Approximate values from a learned model

formula; theory; remark; mass per unit volume [g/cm³]
amorphous P–Se–S (6 at.% P, 68 at.% Se and 26 at.% S); ML-r2SCAN+rVV10; a learned potential made the glass; 3.52
amorphous Co–Zr–B (66 at.% Co, 7 at.% Zr and 27 at.% B); ML-r²SCAN; a learned potential made the glass; 7.97
amorphous Sb–Te–Se–S (38 at.% Sb, 25 at.% Te, 7 at.% Se and 30 at.% S); ML-r2SCAN+rVV10; a learned potential made the glass; 4.98
amorphous Co–Fe–B–P (32 at.% Co, 6 at.% Fe, 30 at.% B and 32 at.% P); ML-r²SCAN; a learned potential made the glass; 5.79
amorphous SiBAlOx (Si:B:Al = 45:43:12); ML-r2SCAN+rVV10; a learned potential made the glass; 2.09
amorphous SnZnGeOx (Sn:Zn:Ge = 36:34:30); ML-r2SCAN+rVV10; a learned potential made the glass; 5.65
amorphous ZnSnSiOx (Zn:Sn:Si = 56:30:14); ML-r2SCAN+rVV10; a learned potential made the glass; 5.50
amorphous Zr39Ir52Fe9; ML-r²SCAN; a learned potential made the glass; 12.69
amorphous Ge–As–Se (31 at.% Ge, 6 at.% As and 63 at.% Se); ML-r2SCAN+rVV10; a learned potential made the glass; 4.24
amorphous Ag19Sb6S75; ML-r2SCAN+rVV10; a learned potential made the glass; 3.71
amorphous Zr67Al22Ge11 oxide; ML-r2SCAN+rVV10; a learned potential made the glass; 4.99
amorphous Sb34As16S37Se13; ML-r2SCAN+rVV10; a learned potential made the glass; 4.44
amorphous Si37Zn35W21As7 oxide; ML-r2SCAN+rVV10; a learned potential made the glass; 4.33
amorphous WSiOx (W:Si = 56:44); ML-r2SCAN+rVV10; a learned potential made the glass; 4.24
amorphous Cu70Ge20Si10 oxide; ML-r2SCAN+rVV10; a learned potential made the glass; 4.87
amorphous Al–Mo–Ni (43 at.% Al, 35 at.% Mo and 22 at.% Ni); ML-r²SCAN; a learned potential made the glass; 6.85
amorphous Ge–Te–S (7 at.% Ge, 56 at.% Te and 37 at.% S); ML-r2SCAN+rVV10; a learned potential made the glass; 4.60
amorphous zirconium lead oxide (Pb/(Zr+Pb) = 0.09); ML-r2SCAN+rVV10; a learned potential made the glass; 5.80
amorphous Fe68Cu30W2; ML-r²SCAN; a learned potential made the glass; 8.34
amorphous AlSiBOx (Al:Si:B = 42:35:23); ML-r2SCAN+rVV10; a learned potential made the glass; 2.42
amorphous Co–Ta–Fe–Te (44 at.% Co, 28 at.% Ta, 23 at.% Fe and 5 at.% Te); ML-r²SCAN; a learned potential made the glass; 11.71
amorphous Zn–Y–Te–Se (20 at.% Zn, 5 at.% Y, 11 at.% Te and 64 at.% Se); ML-r2SCAN+rVV10; a learned potential made the glass; 4.81
amorphous LaSnOx (La:Sn = 55:45); ML-r2SCAN+rVV10; a learned potential made the glass; 6.33
amorphous Sb–Te–Se (23 at.% Sb, 51 at.% Te and 26 at.% Se); ML-r2SCAN+rVV10; a learned potential made the glass; 5.60